Machine-learning estimates for known or invented materials (not first-principles results).

| crystal | space group | system | functional | remark | result |
|---|---|---|---|---|---|
| C18H16CdN14O2(001) surface | P-1 | from the bulk band edges | ML-r2SCAN+rVV10 | - | E_vac − E_VBM 6.20 eV |
| Hf3Al2N | P4132 | (310) surface | ML-r2SCAN+rVV10 | - | E_surf 2.34 J m-2 |
| a-Sn19.7Hf13.7O66.7 | - | - | ML-r2SCAN+rVV10 | a learned potential made the glass | Young's modulus E 136 GPa |
| LiPmYZn | P4mm | neutral lithium vacancy defect (Vac_{Li}), lithium-rich environment | ML-r²SCAN | - | formation enthalpy 0.69 eV |
| Si0.75Ge0.25/Sn on InP(001) | - | - | ML-HSE06 with spin–orbit coupling | this method failed a lab check | electron barrier from the first layer into the second layer 0.65 eV |
| Cs4Pr6RuI13 | C2/m | - | ML-r2SCAN+rVV10 | 4f levels left out | estimated band-gap energy 0.12 eV |
| BeZn3S4 | P-43m | beryllium vacancy defect (Vac_{Be}), optimal growth conditions for forming the defect | ML-r2SCAN with HSE06 band edges | further charges may be stable | formation energy (EF = Eg/2) 0.66 eV |
| CrFe2AlC | P4/mmm | - | ML-PBEsol | - | resistivity ρ at 300 K 52 micro-ohm cm |
| amorphous Al44Mo40Ta16 oxide | - | - | ML-r2SCAN with HSE06's shift | a learned potential made the glass; this method failed a lab check | estimated Tauc optical gap 4.19 eV |
| Re3Zr on a SiO2 substrate | - | - | ML-r²SCAN | a learned potential made the glass; this method failed a lab check | EWF 3.85 eV |
| V4NiZn4(101) surface | Immm | - | ML-r²SCAN | - | WF 4.08 eV |
| PdSb/diamond(111) interface | - | - | ML-r2SCAN with HSE06 band edges | this method failed a lab check | φBn 4.12 eV |
| orthorhombic scandium molybdate | - | nitrogen at the oxygen position (N_{O}) | ML-HSE06 | further charges may be stable | ε(0/-1) − Ev 2.41 eV |
| CaZn2As2 | P-3m1 | lithium at the calcium position (Li_{Ca}), optimal growth conditions for forming the defect | ML-r2SCAN with HSE06 band edges | further charges may be stable | formation energy (EF = Eg/2) -0.40 eV |
| Zr3In10Ge5Pt2Au | P4/mmm | - | ML-r²SCAN | - | rigidity modulus 32.2 GPa |
| amorphous Si91Cu9 oxynitride with 8% N | - | - | an ML model of a learned potential | - | ρ 2.38 g/cm³ |
| ordered Sn0.5Ge0.5Te | Pm | Ge and Sn on each other's sites, charge: 0 | ML-r2SCAN+rVV10 | - | E_f (close antisite pair) -0.09 eV |
| In0.375Ga0.625As0.8125Sb0.1875/In0.625Al0.375As0.625P0.375 on GaP0.1875Sb0.8125(001) | - | - | ML-HSE06 with spin–orbit coupling | this method failed a lab check | hole barrier from the first layer into the second layer 0.47 eV |
| Sc4Nb4(TeO4)(PO4)8(SeO4)3 | P1 | - | an ML model of an optimally tuned hybrid with spin-orbit coupling | - | estimated band-gap energy 5.34 eV |
| AlGaAs (43.75% Al)/Al0.625Ga0.375As0.8125P0.1875 interface (substrate: In0.3125Al0.6875P(001)) | - | - | ML-HSE06 with spin–orbit coupling | this method failed a lab check | hole barrier from the first layer into the second layer 0.22 eV |
| iron-tantalum-boron amorphous alloy (64 at.% Fe, 4 at.% Ta and 32 at.% B) | - | - | ML-r²SCAN | a learned potential made the glass | ρ 7.82 g/cm³ |
| a-P19.8Al8.3Zn5O66.9 | - | - | ML-r2SCAN with HSE06's shift | a learned potential made the glass; this method failed a lab check | estimated Tauc optical gap 6.38 eV |
| InGa2AlS4 | P3m1 | - | ML-r²SCAN | - | estimated band-gap energy 1.75 eV |
| body-centered cubic molybdenum | - | dilute Pd solute | ML-r²SCAN | - | solution energy relative to the elemental solute 0.95 eV |
| carbon | P63/mmc | dilute nitrogen at a substitutional site (N_{C}) | ML-r2SCAN+rVV10 | - | solution energy relative to the elemental solute 1.02 eV |
| K2NiC25N(PF6)F4 | P1 | - | ML-r2SCAN+rVV10 | - | estimated band-gap energy 0.00 eV |
| zirconium-titanium-silicon amorphous alloy (70 at.% Zr, 12 at.% Ti and 18 at.% Si) | - | - | ML-r²SCAN | a learned potential made the glass | formation energy relative to the pure elements -0.25 eV/atom |
| CaSb2Pd4Au4 | R-3m | - | ML-r²SCAN | - | formation enthalpy -0.36 eV/atom |
| FrGeF5(112) surface | Imma | - | ML-r²SCAN | - | E_surf 0.16 J m-2 |
| CaAl(150) surface | Cmcm | - | ML-r²SCAN | - | WF 3.02 eV |
| MnSiF6·6H2O | P-3 | - | ML-r2SCAN+U | - | electron band mass 0.55 mₑ |
| MnCo6Ag2B3O15 | Pbam | - | ML-HSE06 | - | clamped-ion dielectric permittivity ε(∞) 4.69 |